Task: estimate the ML-r²SCAN with HSE06 band edges result for c-BN(001) covered by Ti$_{2}$Pd$_{3}$ (remark: this method failed a lab check).
Answer: n-type SBH 3.17 eV

Task: estimate the ML-r²SCAN with HSE06 band edges result for diamond(001) covered by LaPt$_{5}$ (remark: this method failed a lab check).
Answer: n-type SBH 4.32 eV

Task: estimate the ML-r²SCAN with HSE06 band edges result for 4H-SiC(000$\bar{1}$) covered by Pt$_{3}$Te$_{4}$ (remark: this method failed a lab check).
Answer: n-type SBH 1.50 eV

Q: What does ML-r²SCAN with HSE06 band edges give for ZnO(0001) covered by Pt (remark: this method failed a lab check)?
A: The n-type SBH is 1.07 eV.

Q: What does ML-r²SCAN with HSE06 band edges give for ScRh on GaN(000-1) (remark: this method failed a lab check)?
A: The n-type SBH is 0.79 eV.

Q: What does ML-r²SCAN with HSE06 band edges give for ZnO(10$\bar{1}$0) covered by ScSi (remark: this method failed a lab check)?
A: The n-type SBH is -0.28 eV.

Q: What does ML-r²SCAN with HSE06 band edges give for 3C-SiC(001) covered by PtGe (remark: this method failed a lab check)?
A: The n-type SBH is 0.68 eV.

Task: estimate the ML-r²SCAN with HSE06 band edges result for ZnS(001) covered by Zr$_{3}$Ir (remark: this method failed a lab check).
Answer: n-type SBH 0.96 eV

Q: What does ML-r²SCAN with HSE06 band edges give for Si(001) covered by PtCoO$_{2}$, with segregated Ga (remark: this method failed a lab check)?
A: The n-type SBH is 0.44 eV.

Task: estimate the ML-r²SCAN with HSE06 band edges result for 3C-SiC(001) covered by LaGe (remark: this method failed a lab check).
Answer: n-type SBH 0.47 eV

Q: What does ML-r²SCAN with HSE06 band edges give for 4H-SiC(0001) covered by NiSi (remark: this method failed a lab check)?
A: The n-type SBH is 1.47 eV.

Q: What does ML-r²SCAN with HSE06 band edges give for diamond(001) covered by MoPt$_{2}$Si$_{3}$ (remark: this method failed a lab check)?
A: The n-type SBH is 4.62 eV.

Task: estimate the ML-r²SCAN with HSE06 band edges result for La5Si3 on SiGe(001) (remark: this method failed a lab check).
Answer: n-type SBH 0.41 eV

Task: estimate the ML-r²SCAN with HSE06 band edges result for SiGe(110) covered by LaIr$_{5}$ (remark: this method failed a lab check).
Answer: n-type SBH 0.75 eV

Task: estimate the ML-r²SCAN with HSE06 band edges result for α-Ga$_{2}$O$_{3}$(0001) covered by LaPt$_{5}$ (remark: this method failed a lab check).
Answer: n-type SBH 1.25 eV

Task: estimate the ML-r²SCAN with HSE06 band edges result for ZnO(10$\bar{1}$0) covered by Ag$_{3}$Sb (remark: this method failed a lab check).
Answer: n-type SBH 0.16 eV